{"compound": "amorphous Al71Zr22Hf7 oxide", "method": "ML-r2SCAN+rVV10", "remark": "a learned potential made the glass", "ρ [g/cc]": 4.36}
{"compound": "amorphous In–Ge–S (7 at.% In, 65 at.% Ge and 28 at.% S)", "method": "ML-r2SCAN+rVV10", "remark": "a learned potential made the glass", "ρ [g/cc]": 4.61}
{"compound": "amorphous NbGaLaOx (Nb:Ga:La = 61:28:11)", "method": "ML-r2SCAN+rVV10", "remark": "a learned potential made the glass", "ρ [g/cc]": 4.75}
{"compound": "amorphous Fe–Hf–Ta (88 at.% Fe, 7 at.% Hf and 5 at.% Ta)", "method": "ML-r2SCAN", "remark": "a learned potential made the glass", "ρ [g/cc]": 9.09}
{"compound": "amorphous Y-Ca-O-N (cation ratio Y:Ca = 52:48, N/(N+O) = 0.42)", "method": "ML-r2SCAN+rVV10", "remark": "a learned potential made the glass", "ρ [g/cc]": 3.98}
{"compound": "amorphous La–As–Sb–Te (19 at.% La, 17 at.% As, 17 at.% Sb and 47 at.% Te)", "method": "ML-r2SCAN+rVV10", "remark": "a learned potential made the glass", "ρ [g/cc]": 5.76}
{"compound": "amorphous Fe–Co–Ta–B (35 at.% Fe, 33 at.% Co, 5 at.% Ta and 27 at.% B)", "method": "ML-r2SCAN", "remark": "a learned potential made the glass", "ρ [g/cc]": 8.48}
{"compound": "amorphous Si79Ba11Fe10 oxide", "method": "ML-r2SCAN+rVV10", "remark": "a learned potential made the glass", "ρ [g/cc]": 2.85}
{"compound": "amorphous NbMgZrOx (Nb:Mg:Zr = 47:35:18)", "method": "ML-r2SCAN+rVV10", "remark": "a learned potential made the glass", "ρ [g/cc]": 4.54}
{"compound": "amorphous Sn–Si–Se (14 at.% Sn, 20 at.% Si and 66 at.% Se)", "method": "ML-r2SCAN+rVV10", "remark": "a learned potential made the glass", "ρ [g/cc]": 4.05}
{"compound": "amorphous Al45P31Si24 oxide", "method": "ML-r2SCAN+rVV10", "remark": "a learned potential made the glass", "ρ [g/cc]": 2.49}
{"compound": "amorphous hafnium barium oxide (Ba/(Hf+Ba) = 0.24)", "method": "ML-r2SCAN+rVV10", "remark": "a learned potential made the glass", "ρ [g/cc]": 8.15}
{"compound": "amorphous YTaCaOx (Y:Ta:Ca = 50:37:13)", "method": "ML-r2SCAN+rVV10", "remark": "a learned potential made the glass", "ρ [g/cc]": 6.32}
{"compound": "amorphous Fe–Co–Ni–B (36 at.% Fe, 25 at.% Co, 7 at.% Ni and 32 at.% B)", "method": "ML-r2SCAN", "remark": "a learned potential made the glass", "ρ [g/cc]": 7.52}
{"compound": "amorphous titanium aluminum oxide (Al/(Ti+Al) = 0.13)", "method": "ML-r2SCAN+rVV10", "remark": "a learned potential made the glass", "ρ [g/cc]": 3.84}
{"compound": "amorphous Hf84Y9P7 oxide", "method": "ML-r2SCAN+rVV10", "remark": "a learned potential made the glass", "ρ [g/cc]": 8.58}